Estimated by a model fitted to DFT

[surrogate r2SCAN+rVV10] cotunnite-type BaH2(001)/monoclinic Gd3BiO3(001) stack: work of separation = 1.51 J/m²
[surrogate r2SCAN+rVV10] P21/m TaSe3(001) on Pm-3m NdZn(110): work of separation = 1.91 J/m²
[surrogate r2SCAN+rVV10] P63/mmc PdTe(10-10) on Im-3m Ta(100): work of separation = 3.48 J/m²
[surrogate r2SCAN+rVV10] tetragonal Ti2N(111)/hexagonal Hf3Al3C5(0001) stack: work of separation = 3.06 J/m²
[surrogate r2SCAN+rVV10] face-centered cubic Al(100)/hexagonal PtSb(10-10) stack: work of separation = 1.53 J/m²
[surrogate r2SCAN+rVV10] cubic LaSn3(100)/rhombohedral AgInO2(01-12) stack (remark: this method failed a lab check: work of separation): work of separation = 1.45 J/m²
[surrogate r2SCAN+rVV10] Sb(0001) on an Y-terminated YB2(0001) substrate (remark: this method has passed no lab check, and failed one on pairs that react): work of separation = 1.47 J/m²
[surrogate r2SCAN+rVV10] tetragonal Co2B(101)/tetragonal YSi2(001) stack: work of separation = 4.27 J/m²
[surrogate r2SCAN+rVV10] trigonal Sm2O2Se(01-11)/cubic GaAs(100) stack: work of separation = 0.72 J/m²
[surrogate r2SCAN+rVV10] rhombohedral MoS2(0001)/cubic CsCl(110) stack: work of separation = 0.25 J/m²
[surrogate r2SCAN+rVV10] AgMg(110) on a HfN(110) substrate (remark: this method has passed no lab check, and failed one on pairs that react): work of separation = 2.59 J/m²
[surrogate r2SCAN+rVV10] C49 HfGe2(010)/orthorhombic Sr2Nb2O7(010) stack (remark: this method failed a lab check: work of separation): work of separation = 1.93 J/m²
[surrogate r2SCAN+rVV10] cubic GeTe(100)/cubic RuSi(100) stack: work of separation = 1.91 J/m²
[surrogate r2SCAN+rVV10] I-43d Y2C3(100) on C2/m Ga2O3(100) (remark: this method failed a lab check: work of separation): work of separation = 1.39 J/m²
[surrogate r2SCAN+rVV10] Pnma PtSi(100) on Pnma Ni2Si(101): work of separation = 3.28 J/m²
[surrogate r2SCAN+rVV10] antifluorite Ir2P(111)/rhombohedral GeSb2Te4(0001) stack (remark: this method failed a lab check: work of separation): work of separation = 1.21 J/m²
[surrogate r2SCAN+rVV10] Fm-3m PtSn2(111) on R-3m PdCoO2(0001): work of separation = 3.17 J/m²
[surrogate r2SCAN+rVV10] Pm-3m LaZn(110) on Cmcm CaTi2O4(001): work of separation = 1.67 J/m²
[surrogate r2SCAN+rVV10] body-centered cubic K(111)/trigonal PtSe2(0001) stack: work of separation = 0.88 J/m²
[surrogate r2SCAN+rVV10] cubic KMgF3(110)/cubic MgAl2O4(110) stack: work of separation = 2.09 J/m²
[surrogate r2SCAN+rVV10] trigonal SrMg2Sb2(0001)/tetragonal AlGaAs2(100) [zincblende (110)] stack: work of separation = 0.84 J/m²
[surrogate r2SCAN+rVV10] cubic ScPd3(110)/orthorhombic HfSi(001) stack: work of separation = 3.52 J/m²
[surrogate r2SCAN+rVV10] δ-TaNi3(001)/orthorhombic CuSbS2(001) stack (remark: this method failed a lab check: work of separation): work of separation = 1.93 J/m²
[surrogate r2SCAN+rVV10] hexagonal SrPd5(0001)/orthorhombic BaCl2(001) stack (remark: this method failed a lab check: work of separation): work of separation = 0.77 J/m²